Surrogate-model predictions

| Compound | Functional | Remark | Ideal work of separation (W_sep) [J m-2] |
|---|---|---|---|
| cubic Mo3Ga(100) deposited on orthorhombic nickel monosilicide (001) | surrogate r2SCAN+rVV10 | - | 4.37 |
| NaCl-type gadolinium antimonide (100) deposited on cubic ScNiBi(100) | surrogate r2SCAN+rVV10 | this method failed a lab check: work of separation | 1.89 |